A fitted model's guesses (not simulated directly)

When TiTc(100)/Cu₂GeTe₃(010) is calculated with ML-r2SCAN+rVV10, the Φ(TiTc) − Φ(Cu₂GeTe₃) is -0.42 eV.